# Learned estimates of DFT results for materials that may not exist (not calculations)

Formula & Space group & Case & Theory & Result \\
\hline
Ga3SbSe3 & Cm & - & ML-r²SCAN & clamped-ion polarisability 32.4 Å³ per formula unit \\
Ba2Pd4Pt3Al & P-4m2 & - & ML-r²SCAN & unscreened Drude plasma energy 2.83 eV \\
BaSO4 & I41/a & temp. 300 K & ML-r²SCAN & median velocity of the phonons responsible for heat conduction 2.20 km s⁻¹ \\
Cu8Ti15NbO40 & P1 & - & ML-HSE & energy gain of the FM state over the most stable alternative spin configuration -2 meV per magnetic atom \\